Surrogate-model predictions

W(110) [Pm-3n]/Ta<sub>6</sub>S(10-1) [C2/c] stack by ML-r²SCAN+rVV10 → interfacial work of separation 5.79 J/m²